Formula	Space group	System	Method	Result
Rb<sub>2</sub>Cu<sub>2</sub>SeTe	Amm2	-	ML-r2SCAN+rVV10	distance to the next conduction band 0.32 eV
LaMg5	Cmmm	-	ML-DFT-r2SCAN	density 2.80 g/cm³
Ni<sub>3</sub>WO<sub>6</sub>	Pa-3	-	ML-DFT-HSE06	reflectance below the gap 0.140
Pd<sub>2</sub>Pt<sub>4</sub>Au<sub>3</sub>	Immm	-	ML-DFT-r2SCAN	mean interband ε2 from 800 to 2500 nm 54.5
ZnInAlTe4	Cm	-	ML-r2SCAN and r2SCAN+rVV10	electronic polarisability 38.5 Å³ per formula unit
Ni<sub>3</sub>PdGe<sub>2</sub>	Pmc2<sub>1</sub>	-	ML-DFT-r2SCAN	width of hyperbolic range 0.000 eV
Zr<sub>3</sub>Sb<sub>3</sub>At<sub>3</sub>W<sub>2</sub>Br<sub>6</sub>N<sub>2</sub>	R3m	-	ML-r2SCAN shifted to the HSE06 gap+SOC	onset of direct absorption at 1 per μm 1.08 eV
AgOsGeO4	C2/m	at 300 K	ML-DFT-r2SCAN	frequency below which heat is carried (50%) 59.2 cm-1